LaScO3/CaZr0.75Sn0.25O3 on PrScO3(001)
functional: an ML model of a dielectric-dependent hybrid + SOC
remark: this method failed a lab check
conduction-band offset (CaZr0.75Sn0.25O3 minus LaScO3): -0.43 eV